## ordered RuSe0.5S1.5 in P21, No. 4, substitutional lanthanum on the ruthenium site
an ML model of the study of a defect (r²SCAN, against HSE06's band edges) results
remark: further charges may be stable
defect formation energy at mid-gap under the most favorable growth conditions: 3.95 eV

## kotoite-type B2Mg3O6, substitutional lithium on the magnesium site, optimal growth conditions for forming the defect
ML-r²SCAN with HSE06 band edges results
remark: further charges may be stable
defect formation energy at mid-gap: -0.42 eV

## Zn2SiO4 in Pbca, Al on Si's site
an ML model of the study of a defect (r²SCAN, against HSE06's band edges, with one trapped carrier's self-interaction removed) results
remark: further charges may be stable
defect formation energy at mid-gap under the most favorable growth conditions: 1.51 eV

## half-Heusler RhSbZr, substitutional terbium on the antimony site, optimal growth conditions for forming the defect
ML-r²SCAN with HSE06 band edges results
remark: further charges may be stable
defect formation energy at mid-gap: 2.53 eV

## Ga4O9Sr3 in P-1, No. 2, interstitial hydrogen atom
an ML model of the study of a defect (r²SCAN, against HSE06's band edges) results
remark: further charges may be stable
defect formation energy at mid-gap under the most favorable growth conditions: 0.14 eV

## HfS2 in Fd-3m, Sc on Hf's site, in the growth that favours it most
ML-r²SCAN with HSE06 band edges results
remark: further charges may be stable
defect formation energy at mid-gap: 0.62 eV

## CdTe in P63mc, No. 186, tellurium-site vacancy, optimal growth conditions for forming the defect
ML-r²SCAN+rVV10 with HSE06 band edges results
remark: further charges may be stable
defect formation energy at mid-gap: 1.70 eV

## AgCuZnSnSe4 in I-4, Al on Zn's site, in the growth that favours it most
ML-r²SCAN+rVV10 with HSE06 band edges results
remark: further charges may be stable
defect formation energy at mid-gap: 0.27 eV

## BiCuO4Zr in F-43m, No. 216, bismuth-site vacancy, optimal growth conditions for forming the defect
ML-r²SCAN with HSE06 band edges results
remark: further charges may be stable
defect formation energy at mid-gap: -0.38 eV

## CuNb3O8 in P21/c, No. 14, substitutional nitrogen on the oxygen site, optimal growth conditions for forming the defect
ML-r²SCAN with HSE06 band edges results
remark: further charges may be stable
defect formation energy at mid-gap: 2.89 eV

## Cd2HgS2Se in Cmc21, No. 36, substitutional germanium on the selenium site, optimal growth conditions for forming the defect
ML-r²SCAN+rVV10 with HSE06 band edges results
remark: further charges may be stable
defect formation energy at mid-gap: 2.22 eV

## LaAs2 in P21/c, Cl on As's site, in the growth that favours it most
ML-r²SCAN+rVV10 with HSE06 band edges results
remark: further charges may be stable
defect formation energy at mid-gap: 1.09 eV

## beta-Ba2O4Ti, substitutional lanthanum on the barium site, optimal growth conditions for forming the defect
ML-r²SCAN with HSE06 band edges results
remark: further charges may be stable
defect formation energy at mid-gap: -1.18 eV

## LiO4RbSe in P63, No. 173, oxygen-site vacancy, optimal growth conditions for forming the defect
ML-r²SCAN with HSE06 band edges results
remark: further charges may be stable
defect formation energy at mid-gap: 0.70 eV

## ZrO2 in I41/amd, H on O's site
an ML model of the study of a defect (r²SCAN, against HSE06's band edges) results
remark: further charges may be stable
defect formation energy at mid-gap under the most favorable growth conditions: -0.36 eV

## ordered MgTe0.25S0.75 in P-1, No. 2, substitutional phosphorus on the sulfur site
an ML model of the study of a defect (r²SCAN+rVV10, against HSE06's band edges) results
remark: further charges may be stable
defect formation energy at mid-gap under the most favorable growth conditions: 0.44 eV

## O3ScY in P63cm, No. 185, substitutional fluorine on the oxygen site, optimal growth conditions for forming the defect
ML-r²SCAN with HSE06 band edges results
remark: further charges may be stable
defect formation energy at mid-gap: -1.92 eV

## As2GaSc in I-42d, No. 122, arsenic self-interstitial, optimal growth conditions for forming the defect
ML-r²SCAN+rVV10 with HSE06 band edges results
remark: further charges may be stable
defect formation energy at mid-gap: 1.42 eV

## Ag2AlCuO4 in P2/m, No. 10, copper self-interstitial, optimal growth conditions for forming the defect
ML-r²SCAN with HSE06 band edges results
remark: further charges may be stable
defect formation energy at mid-gap: 2.93 eV

## BeTe in P63mc, No. 186, substitutional fluorine on the tellurium site, optimal growth conditions for forming the defect
ML-r²SCAN with HSE06 band edges results
remark: further charges may be stable
defect formation energy at mid-gap: 3.01 eV

## Ca5SnTe6 in P-3m1, No. 164, interstitial nickel atom
an ML model of the study of a defect (r²SCAN, against HSE06's band edges) results
remark: further charges may be stable
defect formation energy at mid-gap under the most favorable growth conditions: 1.56 eV

## CoO3P in R-3, No. 148, cobalt-site vacancy, optimal growth conditions for forming the defect
ML-r²SCAN with HSE06 band edges results
remark: further charges may be stable
defect formation energy at mid-gap: 0.85 eV

## Y4GeO8 in Pnma, interstitial H, in the growth that favours it most
ML-r²SCAN with HSE06 band edges results
remark: further charges may be stable
defect formation energy at mid-gap: 0.84 eV

## (NO2)AsF6 in C2/m, C on As's site
an ML model of the study of a defect (r²SCAN+rVV10, against HSE06's band edges) results
remark: further charges may be stable
defect formation energy at mid-gap under the most favorable growth conditions: 2.58 eV

## ordered Mg0.25Cd0.75Se in P-43m, No. 215, cadmium-on-selenium antisite, optimal growth conditions for forming the defect
ML-r²SCAN+rVV10 with HSE06 band edges results
remark: further charges may be stable
defect formation energy at mid-gap: 1.65 eV

## ordered CdTe0.75S0.25 in Pmm2, No. 25, substitutional thulium on the cadmium site, optimal growth conditions for forming the defect
ML-r²SCAN+rVV10 with HSE06 band edges results
remark: further charges may be stable
defect formation energy at mid-gap: 1.09 eV

## B6Be4O12S in R3c, No. 161, sulfur self-interstitial, optimal growth conditions for forming the defect
ML-r²SCAN with HSE06 band edges results
remark: further charges may be stable
defect formation energy at mid-gap: 5.63 eV

## ordered AlSb0.25P0.75 in P-43m, No. 215, substitutional sulfur on the phosphorus site, optimal growth conditions for forming the defect
ML-r²SCAN+rVV10 with HSE06 band edges results
remark: further charges may be stable
defect formation energy at mid-gap: 0.11 eV

## HgS3Zn2 in Fdd2, No. 43, substitutional phosphorus on the sulfur site, optimal growth conditions for forming the defect
ML-r²SCAN with HSE06 band edges results
remark: further charges may be stable
defect formation energy at mid-gap: 1.27 eV

## ordered AlAs0.75P0.25 in P-43m, No. 215, substitutional zinc on the aluminum site
an ML model of the study of a defect (r²SCAN, against HSE06's band edges) results
remark: further charges may be stable
defect formation energy at mid-gap under the most favorable growth conditions: 0.30 eV

## BeSc2TiO6 in Pnma, O vacancy, in the growth that favours it most
ML-r²SCAN with HSE06 band edges results
remark: further charges may be stable
defect formation energy at mid-gap: -0.60 eV

## ordered Na0.5Li1.5SrS2 in P3m1, No. 156, substitutional ruthenium on the lithium site, optimal growth conditions for forming the defect
ML-r²SCAN with HSE06 band edges results
remark: further charges may be stable
defect formation energy at mid-gap: 2.17 eV